Machine-learning estimates for materials that may not exist (not simulated directly):

Within ML-r2SCAN+rVV10, the (111) surface of Sc9Al17Tc7Ni2 [Fm-3m] is found to have a specific surface energy of 2.0 J/m².
crystalline Ti₃Cd on top of a-HfO₂ was studied in ML-r²SCAN (remark: a learned potential made the glass), where its W_sep (unrelaxed) equals 3.6 J/m².
Within ML-r²SCAN, GeMoSn₂Ta₈ [Cccm] is found to have an elastic shear modulus of 54 GPa.
Within an ML model of the study of adsorption in HSE06 (starting from r2SCAN's structures), the (11-20) surface of Co13Ge3Te5Se12 [P63/m] is found to have an adsorption energy E_ads of CO calculated with the HSE06 hybrid functional of -1.4 eV.
1L BiOI supported on AuIn₂(111) was studied in ML-r2SCAN+rVV10, where its Wad (unrelaxed) equals 0.3 J/m².
Within ML-r²SCAN, a dilute Al solute in V [Im-3m] is found to have a solution energy relative to the elemental solute of -0.7 eV.
A dilute Pt solute in W [Pm-3n] was studied in ML-r²SCAN, where its solution energy relative to the elemental solute equals -0.1 eV.
A (0001)-oriented surface of Mo₃O₁₄Sb₂ [P1̄] (from the bulk band edges) was studied in ML-r²SCAN, where its ionization potential (IP) equals 9.1 eV.
Within ML-r²SCAN, CdDy₅ [P1] is found to have a room-temperature resistivity of 138 μΩ cm.
Within an ML model of a learned potential, amorphous Si14Sb5S73Te8 is found to have a specific mass of 2.5 g cm⁻³.
The (As_Sb + Sb_As) defect complex in AsS₂Sb₂ [C2/m] (charge: 0) was studied in ML-r2SCAN+rVV10, where its total energy change on exchanging the positions of two nearby atoms equals 0.3 eV.
a cubic PbSe(100)/orthorhombic Ag₃Sn(001) stack was studied in ML-r2SCAN+rVV10 (remark: this method failed a lab check), where its ideal work of separation equals 0.8 J/m².
Within ML-DD-RSH-CAM, Sb vacancy in GaSb [F-43m] (remark: further charges may be stable) is found to have an acceptor ionization energy (-1/0) of 0.5 eV.
the Mo(110)–Pt-terminated delafossite-type PtCoO₂(0001) interface was studied in ML-r2SCAN+rVV10 (remark: this method failed a lab check), where its ideal work of separation equals 6.3 J/m².
a hexagonal MoTe₂(0001)/cubic SrTiO₃(100) stack was studied in ML-r2SCAN+rVV10 (remark: this method failed a lab check), where its ideal work of separation equals 0.4 J/m².
A vacant boron site in B₁₃LiO₂ [Imma] was studied in ML-HSE (remark: further charges may be stable), where its acceptor ionization energy (-1/0) equals 1.0 eV.